Estimated by a model fitted to DFT

crystal	symmetry	case	functional	remark	result
C-type scandium oxide	-	nearest-neighbor Mg_Sc–V_O pair	ML-estimated HSE06 hybrid DFT	-	E_bind (neutral pair from neutral constituents, > 0 is attractive) 3.97 eV
ordered Hf0.5Zr0.5O2	#7	nearest-neighbor Sr_Zr–Co_i pair, an ordered alloy	ML-predicted HSE06 hybrid DFT	shallow levels aren't counted	charge-state transition level (−/2−) referenced to the VBM 4.49 eV
3C-silicon carbide	-	nearest-neighbor Sb_C–Fe_i pair	estimated HSE06 hybrid DFT	-	E_bind (neutral pair from neutral constituents, > 0 is attractive) 0.23 eV
Si	Fd-3m	Zn migration by the vacancy mechanism, diamond-cubic, on Si's site, paired with a vacancy of Si, charge 0	surrogate HSE06 hybrid DFT	-	migration barrier 1.44 eV
β-gallium oxide	#12	nearest-neighbor N_O–O_i pair	estimated HSE06 hybrid DFT	shallow levels aren't counted	charge-state transition level (0/−) referenced to the VBM 2.54 eV
h-boron nitride	-	nearest-neighbor Nb_B–Si_N pair	ML-predicted HSE06 hybrid DFT	-	E_bind (Nb_B^•• + Si_N^•• ⇌ (Nb_B-Si_N)^••••, > 0 is attractive) 0.16 eV
monoclinic ZrO2	P21/c	Ge on Zr's site next to Sn on Zr's site	surrogate HSE06 hybrid DFT	shallow levels aren't counted	charge-state transition level (0/2−) under the CBM 1.48 eV
α-tin monoxide	#129	nearest-neighbor Ga_O–Hf_Sn pair	ML-predicted HSE06 hybrid DFT	-	E_bind (Fermi energy at mid-gap, > 0 is attractive) 0.24 eV
HfSiO4	I41/amd	Nb on Si's site next to Re on Hf's site	estimated HSE06 hybrid DFT	shallow levels aren't counted	charge-state transition level (+/0) referenced to the VBM 4.3 eV
zinc-blende boron arsenide	#216	interstitial hydrogen diffusion, 1+ charge state	surrogate r2SCAN meta-GGA	-	migration barrier 0.61 eV
hafnium oxide	#29	nearest-neighbor Cd_Hf–K_i pair	estimated HSE06 hybrid DFT	shallow levels aren't counted	charge-state transition level (−/3−) referenced to the VBM 5.91 eV
α-quartz silica	-	nearest-neighbor N_O–Cu_i pair	estimated HSE06 hybrid DFT	shallow levels aren't counted	charge-state transition level (0/2−) referenced to the VBM 6.98 eV
anatase titanium dioxide	#141	nearest-neighbor Re_Ti–Ti_i pair	ML-HSE06 hybrid DFT	-	E_bind (Re_Ti^× + Ti_i^•• + e⁻ ⇌ (Re_Ti-Ti_i)^•, > 0 is attractive) 0.64 eV
cadmium telluride	-	interstitial nitrogen diffusion, 1+ charge state	estimated r2SCAN meta-GGA	-	migration barrier 0.89 eV
C	Fd-3m	Si on C's site next to interstitial C	estimated HSE06 hybrid DFT	shallow levels aren't counted	charge-state transition level (+/0) referenced to the VBM 1.18 eV
α-alumina	#167	nearest-neighbor Si_Al–Sr_Al pair	ML-HSE06 hybrid DFT	shallow levels aren't counted	charge-state transition level (0/2−) referenced to the VBM 7.34 eV
zinc-blende ZnS	#216	interstitial antimony diffusion, 1+ charge state	estimated r2SCAN meta-GGA	-	migration barrier 0.74 eV
gallium nitride	-	interstitial beryllium adjacent to interstitial vanadium	surrogate HSE06 hybrid DFT	-	E_bind (Fermi energy at the conduction band edge, > 0 is attractive) 1.24 eV
garnet YAG	#230	interstitial beryllium diffusion, 2+ charge state	ML-predicted r2SCAN meta-GGA	-	migration barrier 0.77 eV
InGaZnO4	P2/m	Mg on In's site next to Sc on Ga's site, an ordered alloy	ML-HSE06 hybrid DFT	-	E_bind (neutral pair from neutral constituents, > 0 is attractive) 0.04 eV
quartz-type germanium dioxide	-	nearest-neighbor Fe_Ge–Y_Ge pair	estimated HSE06 hybrid DFT	-	E_bind (Fe_Ge^× + Y_Ge^× ⇌ (Fe_Ge-Y_Ge)^×, > 0 is attractive) 1 eV
wurtzite beryllium oxide	-	nearest-neighbor In_Be–Mo_Be pair	ML-HSE06 hybrid DFT	shallow levels aren't counted	charge-state transition level (2−/3−) referenced to the VBM 8.9 eV
Cu2O	Pn-3m	Si on Cu's site next to interstitial Mn	ML-HSE06 hybrid DFT	-	E_bind (Si_Cu^• + Mn_i^• ⇌ (Si_Cu-Mn_i)^••, > 0 is attractive) 0.18 eV
zinc selenide	-	titanium–vacancy pair moving on the zinc sublattice, 3- charge state	ML-predicted HSE06 hybrid DFT	-	migration barrier 1.62 eV
cubic indium oxide	-	nearest-neighbor Ca_In–Mo_In pair	ML-predicted HSE06 hybrid DFT	shallow levels aren't counted	charge-state transition level (2+/+) under the CBM 0.58 eV
wurtzite ZnO	P63mc	Si on O's site next to interstitial Cr	ML-predicted HSE06 hybrid DFT	-	E_bind (Si_O^× + Cr_i^• ⇌ (Si_O-Cr_i)^•, > 0 is attractive) 0.89 eV
iridium	-	rhenium–vacancy pair moving on the iridium sublattice	ML-predicted r2SCAN meta-GGA	-	migration barrier 2.6 eV
rutile tin dioxide	-	nearest-neighbor N_O–S_O pair	estimated HSE06 hybrid DFT	-	E_bind (N_O^× + S_O^•• ⇌ (N_O-S_O)^••, > 0 is attractive) 1.19 eV
rhombohedral yttrium oxyfluoride	#166	interstitial vanadium diffusion, 1+ charge state	estimated r2SCAN meta-GGA	-	migration barrier 1.62 eV
gallium arsenide	-	nearest-neighbor La_Ga–H_i pair	ML-HSE06 hybrid DFT	-	E_bind (La_Ga^× + H_i^• ⇌ (La_Ga-H_i)^•, > 0 is attractive) 0.36 eV
wurtzite AlN	P63mc	Fe on Al's site next to Si on N's site	surrogate HSE06 hybrid DFT	-	E_bind (Fe_Al′ + Si_N′ ⇌ (Fe_Al-Si_N)′′, > 0 is attractive) -0.04 eV
fluorite calcium fluoride	-	nearest-neighbor C_F–Si_Ca pair	ML-predicted HSE06 hybrid DFT	shallow levels aren't counted	charge-state transition level (2+/+) referenced to the VBM 4.02 eV